Machine-learning estimates, not calculations

Compound, Theory, Remark, Result
cubic LaB6(111)/cubic Rb2Se(111) interface, ML-estimated r²SCAN+rVV10, this method failed a lab check: work of separation, separation work 0.8 J m⁻²
cubic HoTl(110)/cubic TmAu(110) interface, ML-estimated r²SCAN+rVV10, -, separation work 1.9 J m⁻²
tetragonal NbRu(110)/tetragonal BaO2(110) interface, ML-estimated r²SCAN+rVV10, this method failed a lab check: work of separation, separation work 3.9 J m⁻²
hexagonal Tm(10-10)/cubic RuAl(100) interface, ML-estimated r²SCAN+rVV10, -, separation work 4.9 J m⁻²
fcc Cu(100)/orthorhombic MgGeN2(120) interface, ML-estimated r²SCAN+rVV10, this method failed a lab check: work of separation, separation work 2.2 J m⁻²
P4/mmm BaNb7O9(001) on I-42d CuGaTe2(110), ML-estimated r²SCAN+rVV10, this method failed a lab check: work of separation, separation work 0.7 J m⁻²
tetragonal CdSnAs2(100)/cubic LiBr(100) interface, ML-estimated r²SCAN+rVV10, -, separation work 0.2 J m⁻²
Im-3m V(100) on Fd-3m YIr2(110), ML-estimated r²SCAN+rVV10, -, separation work 5.1 J m⁻²
cubic BaMoO3(111)/cubic K2O(111) interface, ML-estimated r²SCAN+rVV10, this method failed a lab check: work of separation, separation work 0.7 J m⁻²
tetragonal Ba2ZrO4(001)/orthorhombic CuSbS2(001) interface, ML-estimated r²SCAN+rVV10, -, separation work 0.5 J m⁻²
cubic HfN(100)/cubic HfB12(100) interface, ML-estimated r²SCAN+rVV10, -, separation work 3 J m⁻²
Sr(001) on a NbB(010) (CrB type) substrate, ML-estimated r²SCAN+rVV10, "this method has passed no lab check, and failed one on pairs that react", ideal work of separation (W_sep) 1.6 J m⁻²
cubic Mo3Ga(110)/face-centered cubic Pd(100) interface, ML-estimated r²SCAN+rVV10, -, separation work 4.8 J m⁻²
hexagonal WSe2(0001)/cubic GaSb(111)A interface, ML-estimated r²SCAN+rVV10, -, separation work 0.3 J m⁻²
body-centered cubic W(110)/rhombohedral LiCoO2(10-14) interface, ML-estimated r²SCAN+rVV10, this method failed a lab check: work of separation, separation work 2.7 J m⁻²
cubic NiAl(110)/chalcopyrite MgGeP2(101) interface, ML-estimated r²SCAN+rVV10, this method failed a lab check: work of separation, separation work 1.4 J m⁻²
B1 ErAs(100)/monoclinic Cu6Sn5(100) interface, ML-estimated r²SCAN+rVV10, -, separation work 1.2 J m⁻²
CuZn(110) on a BaSO4(100) (baryte type) substrate, ML-estimated r²SCAN+rVV10, this method failed a lab check: a work of adhesion's change between two substrates, ideal work of separation (W_sep) 0.5 J m⁻²
tetragonal SrGa4(112)/trigonal Ag2F(01-11) interface, ML-estimated r²SCAN+rVV10, -, separation work 1.6 J m⁻²
face-centered cubic Al(100)/orthorhombic Ni2Si(101) interface, ML-estimated r²SCAN+rVV10, -, separation work 3.3 J m⁻²
Mn5Si3-type Ti5Si3(10-10)/t-HfO2(100) interface, ML-estimated r²SCAN+rVV10, this method failed a lab check: work of separation, separation work 2.9 J m⁻²
face-centered cubic Rh(111)/tetragonal CuAl2(101) interface, ML-estimated r²SCAN+rVV10, -, separation work 4.5 J m⁻²
Ce(111) on a Ta-terminated TaN(10−12) (tungsten carbide structure) substrate, ML-estimated r²SCAN+rVV10, "this method has passed no lab check, and failed one on pairs that react", ideal work of separation (W_sep) 3.2 J m⁻²
rhombohedral Ni3S2(21-31)/tetragonal CdAs2(110) interface, ML-estimated r²SCAN+rVV10, this method failed a lab check: work of separation, separation work 0.8 J m⁻²